Neural-network predictions (not calculations).

With ML-r²SCAN+U and HSE06, we obtain for Ba₂VOBr₆ (Cc, No. 9) a static dielectric constant of 11.
With ML-r²SCAN, we obtain for YAgO2 (R-3m) a static dielectric constant of 10.
With ML-r²SCAN, we obtain for Mg₃Sc₂Si₃O₁₂ (Ia-3d, No. 230) a static dielectric constant of 18.
With ML-r²SCAN, we obtain for ScHfTaO₆ (P4₂nm, No. 102) a static dielectric constant of 30.
Calculations on TlPS₂ (P2₁/c, No. 14) with ML-r²SCAN yield a static dielectric constant of 18.
Calculations on Cu₆SiO₈ (Fm-3m, No. 225) with ML-r²SCANh yield a static dielectric constant of 8.
With ML-HSEsol, we obtain for BaHf₂SnSe₆ (Pmn2₁, No. 31) a static dielectric constant of 37.
Calculations on Cs₂Cd₃I₈ (Cm, No. 8) with ML-r²SCAN and r²SCAN+rVV10 yield a static dielectric constant of 7.
With ML-r²SCAN+rVV10 and HSE06, we obtain for C₈H₁₀Br₂WN₄O₂ (C2/c, No. 15) a static dielectric constant of 4.7.
With ML-r²SCAN and r²SCAN+rVV10, we obtain for Ba₂LaMg₇Sn₃Sb₃ (P1, No. 1) a static dielectric constant of 24.
With ML-r²SCAN, we obtain for Ca₂Re₆Sn₂GeO₂₉ (P6₃/mmc, No. 194) a static dielectric constant of 6.1.
With ML-r²SCAN and r²SCAN+rVV10, we obtain for ordered Mg₀.₂Hg₀.₈S (I-4m2, No. 119) a static dielectric constant of 18.
With ML-r²SCAN+rVV10, we obtain for Ni₂HgBi₆Te₉Se₃ (Cc, No. 9) a static dielectric constant of 67.
Calculations on Ca₃BeSiAs₂P₂ (C2/m, No. 12) with ML-r²SCAN and r²SCAN+rVV10 yield a static dielectric constant of 16.
With ML-r²SCAN and r²SCAN+rVV10, we obtain for AgBiP₂Te₆ (R-3, No. 148) a static dielectric constant of 27.
Calculations on Ca₂MgSiH₂ (P6₃/mmc, No. 194) with ML-r²SCAN yield a static dielectric constant of 23.